Estimates for ideal, clean interfaces

compound & functional & remark & interfacial work of separation [J m-2] \\
\hline
Na$_3$P(10$\bar{1}$0)/hexagonal CdSe(0001)B interface & ML-r2SCAN+rVV10 & - & 1.1 \\
Ir(111)/Sr$_2$NBr(0001) interface & ML-r2SCAN+rVV10 & this method failed a lab check: work of separation & 0.4 \\
Nb$_5$Se$_4$(110)/Ta$_2$C(0001) interface & ML-r2SCAN+rVV10 & - & 2.6 \\
Nb$_2$GaC(0001)/PtCoO$_2$(01$\bar{1}$2) interface & ML-r2SCAN+rVV10 & - & 4.2 \\
Ba$_3$V$_2$O$_8$(0001)/hexagonal GaN(11$\bar{2}$0) interface & ML-r2SCAN+rVV10 & - & 0.7 \\
P213 RhSi(100) on Fm-3m Ag(111) & ML-r2SCAN+rVV10 & - & 2.1 \\
YMg(110)/LaGa$_2$(0001) interface & ML-r2SCAN+rVV10 & - & 2.6 \\
Pm-3m TaIr3(100) on R3c BiFeO3(11-20) & ML-r2SCAN+rVV10 & this method failed a lab check: work of separation & 3.2 \\
In(110)/AgGaTe$_2$(101) interface & ML-r2SCAN+rVV10 & this method failed a lab check: work of separation & 0.7 \\
La$_{10}$Si$_8$O$_3$(10$\bar{1}$0)/Mg(0001) interface & ML-r2SCAN+rVV10 & - & 1.3 \\
Ti-terminated Ti$_2$AlN(0001) with a CuZn(110) overlayer & ML-r2SCAN+rVV10 & this method has passed no lab check, and failed one on pairs that react & 4.2 \\
P63/mmc MnAs(10-10) on Im-3m W(110) & ML-r2SCAN+rVV10 & - & 3 \\
Ibam SiSe2(010) on R-3m LiRhO2(10-14) & ML-r2SCAN+rVV10 & - & 0.6 \\
AuSn(0001)/Ti$_2$N(110) interface & ML-r2SCAN+rVV10 & - & 3.7 \\
W-terminated W$_2$B(001) with an Al(001) overlayer & ML-r2SCAN+rVV10 & this method has passed no lab check, and failed one on pairs that react & 4.4 \\
TaP(103)/NiGe(101) interface & ML-r2SCAN+rVV10 & - & 3.1 \\
Ti(0001)/V$_3$Sb(111) interface & ML-r2SCAN+rVV10 & - & 4.3 \\
TiAl$_3$(001)/Nb$_2$AlC(0001) interface & ML-r2SCAN+rVV10 & - & 4.7 \\
Sr$_2$TiO$_4$(001) with a CuAu(101) overlayer & ML-r2SCAN+rVV10 & this method failed a lab check: a work of adhesion's change between two substrates & 0.9 \\
P63/mcm Y5Si3(10-10) on Pnma Nb2C(100) & ML-r2SCAN+rVV10 & - & 3.4 \\
AlSb(100)/Cu$_2$O(110) interface & ML-r2SCAN+rVV10 & - & 2.2 \\
Ho(10$\bar{1}$1)/Pt$_2$Ge(10$\bar{1}$0) interface & ML-r2SCAN+rVV10 & - & 4.1 \\
Rb$_2$HgO$_2$(001)/hexagonal CdS(10$\bar{1}$0) interface & ML-r2SCAN+rVV10 & - & 0.3 \\
Bi$_2$Te$_2$S(0001)/GdVO$_4$(100) interface & ML-r2SCAN+rVV10 & - & 0.3 \\
F-43m CdSe(110) on Fm-3m LiI(110) & ML-r2SCAN+rVV10 & - & 0.6 \\
Pd(110)/Cu$_2$ZnGeSe$_4$(001) interface & ML-r2SCAN+rVV10 & this method failed a lab check: work of separation & 1.7 \\
Sr(10$\bar{1}$0)/fcc Co(111) interface & ML-r2SCAN+rVV10 & - & 2.2 \\
Im-3m Li(100) on Pm-3m BaZrO3(110) & ML-r2SCAN+rVV10 & this method failed a lab check: work of separation & 1 \\
P42/mnm Ti2N(210) on R-3m CuAlO2(01-12) & ML-r2SCAN+rVV10 & this method failed a lab check: work of separation & 2.2 \\
Ti$_5$Si$_3$(10$\bar{1}$0) with a Cd(0001) overlayer & ML-r2SCAN+rVV10 & this method has passed no lab check, and failed one on pairs that react & 1.7 \\
Zr$_3$Si(100)/ZrRh$_3$(100) interface & ML-r2SCAN+rVV10 & - & 4.9 \\
ZrTe(11$\bar{2}$0)/Mo$_2$GaC(0001) interface & ML-r2SCAN+rVV10 & - & 2.9 \\